Surrogate-model predictions

1. monoclinic HfO2, Zr-on-Hf substitution next to a Se-on-O substitution: ML-estimated hybrid DFT (HSE06) (remark: shallow levels aren't counted) trap depth E_c − E_t (6+/4+) 4.96 eV
2. 4H-SiC, Nb-on-C substitution next to a B-on-Si substitution: surrogate hybrid DFT (HSE06) (remark: shallow levels aren't counted) trap depth E_c − E_t (+/0) 2.33 eV
3. alpha-Al2O3 in R-3c, interstitial Li next to interstitial Na: ML-estimated hybrid DFT (HSE06) (remark: shallow levels aren't counted) trap depth E_c − E_t (2+/0) 1.3 eV